Compound, Theory, Unrelaxed work of separation [J/m²]
1L-WS2 on a Cd(10-10) electrode, ML-r2SCAN+rVV10, 0.4
1L-BiOI on an Ir(111) electrode, ML-r2SCAN+rVV10, 0.6
1L-ZrSe2 on a Cu(111) electrode, ML-r2SCAN+rVV10, 1.0
1L-MoSSe (Se side down) on a Ca2N electrode, ML-r2SCAN+rVV10, 1.2